ML-r²SCAN+rVV10 gives Cu<sub>3</sub>Au(111) on a C49-structured TiSi<sub>2</sub>(001) substrate (remark: this method failed a lab check) an interfacial work of separation of 2.85 J/m².

ML-r²SCAN+rVV10 predicts that Ga(010) on KCl(001) (rock salt structure) (remark: this method failed a lab check) has an interfacial work of separation of 0.19 J/m².

ML-r²SCAN+rVV10 gives AgMg(110) on a baddeleyite-structured ZrO<sub>2</sub>(−111) substrate (remark: this method failed a lab check) an interfacial work of separation of 1.09 J/m².

ML-r²SCAN+rVV10 gives CoAl(110) on Y2SiO5(−111) (X2 oxyorthosilicate structure) (remark: this method failed a lab check) an interfacial work of separation of 1.19 J/m².

ML-r²SCAN+rVV10 gives La(001) on ZrO2(210) (polar orthorhombic hafnia structure) (remark: this method failed a lab check) an interfacial work of separation of 1.73 J/m².

ML-r²SCAN+rVV10 predicts that Tl(0001) on PtSi(111) (MnP structure) (remark: this method failed a lab check) has an interfacial work of separation of 1.44 J/m².

ML-r²SCAN+rVV10 predicts that Ce(001) on a ZnO(10−10) substrate (remark: this method failed a lab check) has an interfacial work of separation of 2.38 J/m².

ML-r²SCAN+rVV10 predicts that Cr(110) on a CdF<sub>2</sub>(111) substrate (remark: this method failed a lab check) has an interfacial work of separation of 1.64 J/m².

ML-r²SCAN+rVV10 gives Pd(001) on TaN(11−20) (ε-TaN structure) (remark: this method failed a lab check) an interfacial work of separation of 2.69 J/m².

ML-r²SCAN+rVV10 predicts that Ga(010) on a Ta<sub>2</sub>Si(101) substrate (remark: this method failed a lab check) has an interfacial work of separation of 3.07 J/m².

ML-r²SCAN+rVV10 gives Pd(111) on a MoO<sub>2</sub>(−101) substrate (remark: this method failed a lab check) an interfacial work of separation of 1.37 J/m².

ML-r²SCAN+rVV10 predicts that CuZn(110) on a KTaO<sub>3</sub>(110) substrate (remark: this method failed a lab check) has an interfacial work of separation of 0.73 J/m².

ML-r²SCAN+rVV10 predicts that RuAl(110) on a WO<sub>2</sub>(100) substrate (remark: this method failed a lab check) has an interfacial work of separation of 2.19 J/m².

ML-r²SCAN+rVV10 gives Sc(0001) on YF3(010) (β-YF3 structure) (remark: this method failed a lab check) an interfacial work of separation of 0.93 J/m².

ML-r²SCAN+rVV10 predicts that W(110) on a SnO(001) substrate (remark: this method failed a lab check) has an interfacial work of separation of 1.85 J/m².

ML-r²SCAN+rVV10 predicts that Ru(0001) on a VSi<sub>2</sub>(11−21) substrate (remark: this method failed a lab check) has an interfacial work of separation of 4.76 J/m².

ML-r²SCAN+rVV10 gives Mo(110) on a corundum-structured In<sub>2</sub>O<sub>3</sub>(11−20) substrate (remark: this method failed a lab check) an interfacial work of separation of 3.19 J/m².

ML-r²SCAN+rVV10 predicts that Au(111) on a MgF<sub>2</sub>(100) substrate (remark: this method failed a lab check) has an interfacial work of separation of 0.29 J/m².

ML-r²SCAN+rVV10 predicts that Be(0001) on an ε-TaN-structured TaN(10−11) substrate (remark: this method failed a lab check) has an interfacial work of separation of 2.87 J/m².

ML-r²SCAN+rVV10 predicts that CuZn(110) on NaCl(110) (rock salt structure) (remark: this method failed a lab check) has an interfacial work of separation of 0.42 J/m².

ML-r²SCAN+rVV10 gives Pb(001) on a Ti-terminated Ti<sub>2</sub>SnC(0001) substrate (remark: this method failed a lab check) an interfacial work of separation of 2.67 J/m².

ML-r²SCAN+rVV10 predicts that Cr(110) on Sn-ended CaSnO3(010) (orthorhombic perovskite structure) (remark: this method failed a lab check) has an interfacial work of separation of 3.23 J/m².

ML-r²SCAN+rVV10 gives Nb(110) on KBr(110) (rock salt structure) (remark: this method failed a lab check) an interfacial work of separation of 0.54 J/m².

ML-r²SCAN+rVV10 gives La(001) on a BaSO<sub>4</sub>(001) substrate (remark: this method failed a lab check) an interfacial work of separation of 0.68 J/m².

ML-r²SCAN+rVV10 predicts that Cu(001) on Mo-ended MoC(0001) (tungsten carbide structure) (remark: this method failed a lab check) has an interfacial work of separation of 4.02 J/m².

ML-r²SCAN+rVV10 predicts that Pt(111) on a NiSi<sub>2</sub>(111) substrate (remark: this method failed a lab check) has an interfacial work of separation of 4.01 J/m².

ML-r²SCAN+rVV10 predicts that Ca(111) on a BeO(10−10) substrate (remark: this method failed a lab check) has an interfacial work of separation of 0.68 J/m².

ML-r²SCAN+rVV10 gives Sn(100) on TiSi2(111) (C54 structure) (remark: this method failed a lab check) an interfacial work of separation of 1.22 J/m².

ML-r²SCAN+rVV10 gives NiAl(110) on a V-terminated SrVO<sub>3</sub>(001) substrate (remark: this method failed a lab check) an interfacial work of separation of 1.62 J/m².

ML-r²SCAN+rVV10 gives Pb(111) on a N-terminated MoN(11−20) substrate (remark: this method failed a lab check) an interfacial work of separation of 0.64 J/m².

ML-r²SCAN+rVV10 gives CuPd(110) on a Sn-terminated Zr<sub>2</sub>SnC(0001) substrate (remark: this method failed a lab check) an interfacial work of separation of 3.16 J/m².

ML-r²SCAN+rVV10 predicts that Sr(111) on a Mo-terminated MoC(0001) substrate (remark: this method failed a lab check) has an interfacial work of separation of 1.89 J/m².